tetragonal Ta$_{3}$Bi (P4/nmm) | ML-r²SCAN+rVV10 | predicted band gap 0.00 eV